Estimated by a model fitted to DFT

rhombohedral BaSiF₆(10-10) on a tetragonal K₂PtCl₄(001) substrate
functional: ML-estimated r2SCAN+rVV10
work of interfacial separation: 0.5 J/m2

hexagonal Ti₂AlC(0001) on a cubic HfB₁₂(110) substrate
functional: ML-estimated r2SCAN+rVV10
work of interfacial separation: 5.6 J/m2

orthorhombic Ru₅Si₃(010) on a rhombohedral Sb₂TeSe₂(0001) substrate
functional: ML-estimated r2SCAN+rVV10
remark: this method failed a lab check: work of separation
work of interfacial separation: 1.3 J/m2

tetragonal ZrH₂(101) on an orthorhombic SrSn(010) substrate
functional: ML-estimated r2SCAN+rVV10
work of interfacial separation: 0.9 J/m2

cubic RuSi(100) on a rock-salt MgO(100) substrate
functional: ML-estimated r2SCAN+rVV10
work of interfacial separation: 0.9 J/m2

WC-type MoP(10-10) on a cubic GeTe(100) substrate
functional: ML-estimated r2SCAN+rVV10
remark: this method failed a lab check: work of separation
work of interfacial separation: 1.1 J/m2

Fddd Sc2Se3(001) on Fm-3m SnTe(100)
functional: ML-estimated r2SCAN+rVV10
work of interfacial separation: 0.5 J/m2

hexagonal NbB₂(10-11) on a cubic BaF₂(111) substrate
functional: ML-estimated r2SCAN+rVV10
remark: this method failed a lab check: work of separation
work of interfacial separation: 0.6 J/m2

CuPd(110) in contact with Si-terminated Mo₅Si₃(110)
functional: ML-estimated r2SCAN+rVV10
remark: this method has passed no lab check, and failed one on pairs that react
work of separation (WoS): 3.6 J/m2

orthorhombic KAs(001) on a cubic SnTe(110) substrate
functional: ML-estimated r2SCAN+rVV10
work of interfacial separation: 0.6 J/m2

Pm-3m KZnF3(110) on R-3m TlBiS2(10-14)
functional: ML-estimated r2SCAN+rVV10
work of interfacial separation: 0.5 J/m2

orthorhombic SrNbO₃(010) on a cubic YP(100) substrate
functional: ML-estimated r2SCAN+rVV10
work of interfacial separation: 2 J/m2

β-W(100) on an orthorhombic SiS₂(010) substrate
functional: ML-estimated r2SCAN+rVV10
remark: this method failed a lab check: work of separation
work of interfacial separation: 1.4 J/m2

tetragonal TiSb₂(110) on a hcp Os(10-10) substrate
functional: ML-estimated r2SCAN+rVV10
work of interfacial separation: 3.8 J/m2

Fm-3m Ir2P(111) on Pnma PbCl2(101)
functional: ML-estimated r2SCAN+rVV10
remark: this method failed a lab check: work of separation
work of interfacial separation: 0.8 J/m2

tetragonal VNi₃(001) on a TiO₂(112) [I4₁/amd] substrate
functional: ML-estimated r2SCAN+rVV10
remark: this method failed a lab check: work of separation
work of interfacial separation: 1.9 J/m2

cubic Ar(111) on a tetragonal Ca₃BN₃(110) substrate
functional: ML-estimated r2SCAN+rVV10
work of interfacial separation: 0.1 J/m2

P63/mmc MgMoN2(10-12) on R-3m CuCrO2(1-102)
functional: ML-estimated r2SCAN+rVV10
work of interfacial separation: 1.5 J/m2

Pm-3m Ti3InN(100) on R-3m RbDyS2(0001)
functional: ML-estimated r2SCAN+rVV10
remark: this method failed a lab check: work of separation
work of interfacial separation: 0.3 J/m2

hexagonal VP(10-10) on an orthorhombic YF₃(010) substrate
functional: ML-estimated r2SCAN+rVV10
remark: this method failed a lab check: work of separation
work of interfacial separation: 0.3 J/m2

Fm-3m Pb(110) on R3m InSe(0001)
functional: ML-estimated r2SCAN+rVV10
remark: this method failed a lab check: work of separation
work of interfacial separation: 0.3 J/m2

orthorhombic RuB₂(110) on a hexagonal MgB₂(0001) substrate
functional: ML-estimated r2SCAN+rVV10
work of interfacial separation: 4.5 J/m2

P-62m Pd2Si(11-21) on P63/mmc V2AlC(0001)
functional: ML-estimated r2SCAN+rVV10
work of interfacial separation: 4.4 J/m2

hexagonal MnTe(10-10) on a cubic SrSe(100) substrate
functional: ML-estimated r2SCAN+rVV10
work of interfacial separation: 0.3 J/m2